Machine-learning estimates, not calculations

crystal; functional; remark; result
YPt₃(100)/MgSe₂(100); ML-estimated r2SCAN+rVV10; this method failed a lab check: work of separation; separation work 1.83 J/m²
GaAs(111)A/AlAs(111)A; ML-estimated r2SCAN+rVV10; -; separation work 1.68 J/m²
Co₂MnSi(111)/DyCl₃(001); ML-estimated r2SCAN+rVV10; this method failed a lab check: work of separation; separation work 0.88 J/m²
CuZn(110)–corundum-structured In₂O₃(112̄0) interface; ML-estimated r2SCAN+rVV10; this method failed a lab check: a work of adhesion's change between two substrates; ideal work of separation (W_sep) 1.3 J/m²
PtGe₂(110)/PtCoO₂(011̄2); ML-estimated r2SCAN+rVV10; -; separation work 1.62 J/m²
Fe(110) on ZrSi(210) (FeB structure); ML-estimated r2SCAN+rVV10; this method has passed no lab check, and failed one on pairs that react; ideal work of separation (W_sep) 3.66 J/m²
TaB(001)/MoP₂(021); ML-estimated r2SCAN+rVV10; -; separation work 3.12 J/m²
ThCl₄(101)/Ca₄As₂O(101); ML-estimated r2SCAN+rVV10; -; separation work 0.67 J/m²
I4/mcm Zr2Ni(110) on Fm-3m PbSe(111); ML-estimated r2SCAN+rVV10; this method failed a lab check: work of separation; separation work 2.64 J/m²
hexagonal NbN(101̄1)/BaMg₂As₂(0001); ML-estimated r2SCAN+rVV10; this method failed a lab check: work of separation; separation work 2.24 J/m²
BeSiN₂(010)/ZnGeN₂(100); ML-estimated r2SCAN+rVV10; -; separation work 2.15 J/m²
ErSb(100)/AlN(101̄0); ML-estimated r2SCAN+rVV10; this method failed a lab check: work of separation; separation work 1.19 J/m²
NdGa₂(0001)/Be(0001); ML-estimated r2SCAN+rVV10; -; separation work 2.7 J/m²
Sb₂S₃(101)/FeS₂(100); ML-estimated r2SCAN+rVV10; -; separation work 0.49 J/m²
P3121 GeO2(10-11) on Pm-3m CsHgF3(100); ML-estimated r2SCAN+rVV10; -; separation work 1.44 J/m²
monoclinic MoO₂(010)/Zr₃O(0001); ML-estimated r2SCAN+rVV10; -; separation work 4.27 J/m²